# Approximate values from a learned model for materials that may not exist

1. WS2 (space group P6_3/mmc), substitutional C impurity at the S site: ML-DFT-r2SCAN (remark: further charges may be stable) E(-1/0) - E_VBM 0.44 eV
2. Mg3Rb2CsF9 (space group P-1), substitutional Sc impurity at the Mg site: ML-DD-RSH-CAM (remark: further charges may be stable) E(-1/0) - E_VBM 9.34 eV
3. Cu3FrS2 (space group P-3m1), substitutional N impurity at the S site: ML-DD-RSH-CAM (remark: further charges may be stable) E(-1/0) - E_VBM 1.94 eV
4. Al7YN8 (space group Cm), substitutional Mg impurity at the Al site: ML-DFT-HSE06 (remark: further charges may be stable) E(-1/0) - E_VBM 0.82 eV
5. K2C2O4 (space group P2_1/c), substitutional F impurity at the O site: ML-DFT-HSE06 (remark: further charges may be stable) E(-1/0) - E_VBM 3.81 eV
6. Mg3Se2S (space group Cc), S-on-Mg antisite defect: ML-DD-RSH-CAM (remark: further charges may be stable) E(-1/0) - E_VBM 2.77 eV
7. InBiBa2S5 (space group Cmc2_1), substitutional P impurity at the Bi site: ML-DFT-HSE06 (remark: further charges may be stable) E(-1/0) - E_VBM 1.96 eV
8. ZrSiO4 (space group I41/amd), Al on Si's site: ML-r²SCAN with HSE06 band edges (remark: further charges may be stable) E(-1/0) - E_VBM 0.96 eV
9. LiBaAgTe2 (space group I-4m2), Li vacancy: ML-DFT-HSE06 (remark: further charges may be stable) E(-1/0) - E_VBM 0.01 eV
10. ordered In0.5Al0.5P (space group Fmm2), P vacancy: ML-DD-RSH-CAM (remark: further charges may be stable) E(-1/0) - E_VBM 1.60 eV
11. Ga3CuAs2Se2 (space group P-4m2), substitutional Mg impurity at the Ga site: ML-DFT-HSE06 (remark: further charges may be stable) E(-1/0) - E_VBM 0.05 eV
12. AuLiBa4O6 (space group P-1), Li vacancy: ML-DD-RSH-CAM (remark: further charges may be stable) E(-1/0) - E_VBM 1.19 eV
13. BaSb2O6 (space group P-31m), C on O's site: ML-r²SCAN with HSE06 band edges (remark: further charges may be stable) E(-1/0) - E_VBM 3.95 eV
14. cubic In2Ge2O7, substitutional Al impurity at the Ge site: ML-r²SCAN with HSE06 band edges (remark: further charges may be stable) E(-1/0) - E_VBM 0.94 eV
15. CdGeP2 (space group I-42d), substitutional Li impurity at the Cd site: ML-r²SCAN with HSE06 band edges (remark: further charges may be stable) E(-1/0) - E_VBM 0.00 eV
16. MgCO3 (space group R-3c), H interstitial: ML-r²SCAN with HSE06 band edges (remark: further charges may be stable) E(-1/0) - E_VBM 4.45 eV